| Compound | Space group | Theory | Electronic permittivity |
|---|---|---|---|
| Ca3Ga3As5 | P21 | ML-r2SCAN | 10.3 |
| triclinic HfScAl2GaN5 | P1 | ML-r2SCAN | 6.88 |